## Cu3P4S3Br3 in Pnma, no. 62, interstitial H atom
ML-DFT-HSE06 results
remark: further charges may be stable
transition level above valence band (+1/0): 0.68 eV

## niobium oxydiiodide (NbOI2) in C2/m, no. 12
ML-r2SCAN+rVV10 results
shear modulus: 23.3 GPa

## P63/mmc Mg(0001) on F-43m GaAs(110)
ML-r2SCAN+rVV10 results
remark: this method failed a lab check
work of separation: 0.98 J/m²

## thortveitite-type manganese(II) diarsenate(110) surface, from the bulk band edges
ML-r2SCAN+U results
ionization energy: 6.46 eV

## Al5P3Te3 in P63, no. 173, Al and Te on each other's sites, charge: 0
ML-r2SCAN+rVV10 results
energy to exchange two nearby atoms: 4.14 eV

## interface between tungsten (110) and WC-ended ditungsten carbide (110) (ζ-Fe2N structure)
ML-r2SCAN+rVV10 results
remark: this method failed a lab check
work of separation: 5.22 J/m²

## crystalline Au3Mo electrode on hafnium oxide
ML-DFT-r2SCAN results
remark: a learned potential made the glass; this method failed a lab check
effective work function: 4.70 eV

## mercuric fluoride (111)/lanthanum bromide (10-11) heterojunction
ML-r2SCAN+rVV10 with HSE06 band edges results
valence offset (film less substrate): -1.39 eV

## Ti2Ga–InAlP2 (001) interface
ML-r2SCAN with HSE06 band edges results
remark: this method failed a lab check
electron barrier: 0.97 eV

## Sn4C3O in Pm-3m, no. 221
ML-DFT-r2SCAN results
bulk modulus: 137 GPa

## In0.0625Al0.0625Ga0.875Sb/Hg0.5Mg0.5S0.5625Se0.4375 on InP(001)
ML-HSE06+SOC results
remark: this method failed a lab check
electron barrier from the first layer into the second: -0.81 eV

## CaMn2Fe14O24 in Cm
ML-r2SCAN+U results
mean electron effective mass: 3.8 m_e

## NaAg5F8 in C2, no. 5
ML-DFT-r2SCAN results
bulk modulus: 55 GPa

## interface between scandium trialuminide (111) and niobium monoboride (111) (CrB structure)
ML-r2SCAN+rVV10 results
remark: this method failed a lab check
work of separation: 3.31 J/m²

## melt-quenched amorphous Zr60Te40
ML-r2SCAN with HSE06's shift results
remark: a learned potential made the glass; this method failed a lab check
predicted Tauc gap: 2.27 eV

## Ti alloyed with Co (T = 850 K)
ML-DFT-r2SCAN results
free energy of segregation to grain boundaries: -0.66 eV

## tantalum disulfide–ML bismuth telluride interface
ML-r2SCAN+rVV10 results
unrelaxed work of separation: 0.29 J/m²

## In3AlN4 in P-43m, no. 215, native In interstitial
ML-DFT-HSE06 results
remark: further charges may be stable
transition level above valence band (0/-1): 2.06 eV

## ScW5N5(201) surface in C2/m, no. 12
ML-DFT-r2SCAN results
work function: 3.92 eV

## C5H8BF3N2 in P21/m, no. 11
ML-r2SCAN+rVV10 results
mean electron effective mass: 3.5 m_e

## ZrRh3 on Ge(111)
ML-r2SCAN with HSE06 band edges results
remark: this method failed a lab check
electron barrier: 0.62 eV

## TiCr electrode on hafnium silicate
ML-DFT-r2SCAN results
remark: a learned potential made the glass
unrelaxed work of separation: 2.73 J/m²

## TiNi2Ga on 6H-SiC(000-1)
ML-DFT-r2SCAN results
interface energy: 1.66 J/m²

## Ru on H-terminated diamond(110)
ML-DFT-r2SCAN results
interface energy: 2.21 J/m²

## Cd0.8125Mg0.1875S0.0625Te0.9375/HgxMg1−xTe (x = 0.625) interface (substrate: CdTe(001))
ML-HSE06+SOC results
remark: this method failed a lab check
electron barrier from the first layer into the second: -0.50 eV

## amorphous Si42Te12S46
ML-DFT-r2SCAN results
remark: a learned potential made the glass
static dielectric constant: 6.42

## LaBe6Bi4SeI25 in R3, no. 146
ML-DFT-r2SCAN results
formation energy: -0.73 eV/atom

## Sr2Cu3Zn in Cm, (201) surface
ML-DFT-r2SCAN results
surface energy: 0.61 J/m2

## Al2CTe in I-42d, temperature: 300
ML-DFT-r2SCAN results
mean lattice thermal conductivity with one isotope of each element at 300 K by the Boltzmann equation in r2SCAN: 23.0 W/(m K)

## gallium nitride covered by Zr2Nd2O7
ML-r2SCAN with hybrid band edges results
remark: a learned potential made the glass; this method failed a lab check; 4f levels left out
electron barrier: 1.54 eV

## melt-quenched amorphous 37.1Ta2O5·24.2La2O3·30.6SiO2·8.1TiO2
an ML model of a learned potential results
density: 6.06 g/cm³

## yttrium arsenide–AlGaN2 (10-10) interface
ML-r2SCAN with HSE06 band edges results
remark: this method failed a lab check
electron barrier: 1.91 eV